At the ML-r2SCAN level, TiSi2 on GaN(10-10) shows an interface energy of 1.19 J/m².
At the ML-r²SCAN+rVV10 level, ordered GeSe$_{0.5}$S$_{0.5}$ [Pmn2$_{1}$] (at 300 K) shows an isotopically pure lattice thermal conductivity of 4.9 W/(m K).
At the ML-r²SCAN+U level, MnInF$_{3}$ [P2$_{1}$3] shows a hole mass of 6.3 m_e.
According to ML-r²SCAN+rVV10, CaFe$_{31}$Sb$_{32}$ [P$\bar{4}$3m] has a bulk modulus of 61 GPa.